Rough figures, taken from calculations and perturbed at random

Calculations on a lanthanum-on-hafnium substitution neighboring hydrogen in an interstitial position in monoclinic HfZrO<sub>4</sub> (Pc, No. 7) (an ordered alloy) with approximate HSE06 yield a (+1/0) defect level above the top of the valence band of 0.41 eV.
Calculations on a boron substitutional neighboring a vacancy in diamond (C) with approximate HSE06 (remark: B_C–v_C(-3) may not be converged) yield a (-2/-3) defect level above the top of the valence band of 5.01 eV.
With approximate HSE06, we obtain for a zinc substitutional neighboring fluorine in an interstitial position in diamond cubic Si (Fd-3m, No. 227) a (+1/0) defect level above the top of the valence band of -0.33 eV.
Calculations on a calcium-on-hafnium substitution neighboring a titanium-on-hafnium substitution in baddeleyite-type HfO<sub>2</sub> with approximate HSE06 (remark: the host may rearrange around Ca_Hf–Ti_Hf(+2); the host may rearrange around Ca_Hf–Ti_Hf(+1)) yield a (+2/+1) defect level above the top of the valence band of 0.45 eV.
Calculations on an iron-on-aluminum substitution in α-Al<sub>2</sub>O<sub>3</sub> with approximate HSE06 yield a (+2/+1) defect level above the top of the valence band of 0.33 eV.
With approximate HSE06, we obtain for a carbon-on-silicon substitution neighboring a hafnium-on-silicon substitution in β-Si<sub>3</sub>N<sub>4</sub> a (-1/-2) defect level above the top of the valence band of 3.43 eV.
Calculations on Ca on Y's site next to a vacancy of O in cubic Y2O3 (Ia-3) with approximate HSE06 yield a (+1/0) defect level above the top of the valence band of 4.29 eV.
Calculations on Al on Zr's site next to Ge on Zr's site in monoclinic ZrO2 (P21/c) with approximate HSE06 (remark: the host may rearrange around Al_Zr–Ge_Zr(+1)) yield a (+1/0) defect level above the top of the valence band of 0.5 eV.